# Properties predicted by machine learning for possibly hypothetical materials (not calculations)

| formula | theory | remark | W_sep [J m⁻²] |
|---|---|---|---|
| orthorhombic CsO(010)/monoclinic HgCdO2(100) stack | ML-r2SCAN+rVV10 | this method failed a lab check | 0.6 |
| cubic ThO2(111)/triclinic HfZrO4(101) [baddeleyite (-101)] stack, coincidence cell 3 | ML-r2SCAN+rVV10 | this method failed a lab check | 2.2 |
| Fm-3m Rh(100) on F-43m ZnTe(100) | ML-r2SCAN+rVV10 | this method failed a lab check | 2.6 |
| cubic CoSi2(110)/monoclinic Te2O5(001) stack, coincidence cell 2 | ML-r2SCAN+rVV10 | this method failed a lab check | 1.8 |
| I4/mmm TiAl3(101) on P41212 Ti5Si4(001) | ML-r2SCAN+rVV10 | this method failed a lab check | 3.5 |
| P21/c Mg3P2O8(011) on P-3m1 Pr2O3(0001) | ML-r2SCAN+rVV10 | this method failed a lab check | 0.9 |
| hexagonal Pm(0001)/rhombohedral KTbS2(0001) stack, coincidence cell 2 | ML-r2SCAN+rVV10 | this method failed a lab check | 0.2 |
| matlockite-type BaHBr(001)/tetragonal SnO2(101) stack | ML-r2SCAN+rVV10 | this method failed a lab check | 0.6 |